Surrogate-model predictions

ML-predicted r²SCAN+rVV10 gives Fm-3m TbTe(100) on Fm-3m Pt(100) a W<sub>sep</sub> of 3.18 J m⁻².